Approximate values from a learned model for known or invented materials (not simulated directly):

Calculations on hexagonal C₆H₆F₉Na₃O₃ (P-62c) with ML-r2SCAN+rVV10 yield a phonon free energy Fph(1000 K) of -116 meV per atom.

With ML-r2SCAN+rVV10, we obtain for triclinic Ni₃Bi₃AuO₆F₅ (P-1) a phonon free energy Fph(1000 K) of -299 meV per atom.

With ML-r2SCAN+rVV10, we obtain for monoclinic AgHgInTe₃ (Cm) a phonon free energy Fph(1000 K) of -574 meV per atom.

Calculations on orthorhombic LaScOS₂ (Pbcm) with ML-r2SCAN meta-GGA yield a phonon free energy Fph(1000 K) of -315 meV per atom.

With ML-r2SCAN+rVV10, we obtain for triclinic BaMg₂Zn₂PtS₆ (P-1) a phonon free energy Fph(1000 K) of -367 meV per atom.

Calculations on hexagonal KNi(CO₃)F (P-6c2) with ML-r2SCAN+U yield a phonon free energy Fph(1000 K) of -209 meV per atom.

Calculations on orthorhombic La₃Cd₂Cl₄F₉ (Amm2) with ML-r2SCAN+rVV10 yield a phonon free energy Fph(1000 K) of -353 meV per atom.

With ML-r2SCAN+rVV10, we obtain for monoclinic Rb₂CeBr₄Cl₂ (C2/m) a phonon free energy Fph(1000 K) of -565 meV per atom.

With ML-r2SCAN+rVV10, we obtain for monoclinic Sr₅Te₄S (C2/m) a phonon free energy Fph(1000 K) of -501 meV per atom.

Calculations on tetragonal Ba₂ZrO₄ (I4/mmm) with ML-r2SCAN meta-GGA yield a phonon free energy Fph(1000 K) of -322 meV per atom.

Calculations on tetragonal La₂Mg₂Te₅ (P4₂/nmc) with ML-r2SCAN meta-GGA yield a phonon free energy Fph(1000 K) of -500 meV per atom.

Calculations on monoclinic KCu₃S₂ (C2/m) with ML-r2SCAN meta-GGA yield a phonon free energy Fph(1000 K) of -436 meV per atom.